Machine-learning estimates, not calculations

{"compound": "wurtzite AlN", "space_group": "P6_3mc", "system": "interstitial lithium neighboring substitutional lanthanum on the aluminum site", "method": "ML-estimated DFT-HSE06", "remark": "shallow levels aren't counted", "(+/-) defect level above the top of the valence band [eV]": 5.29}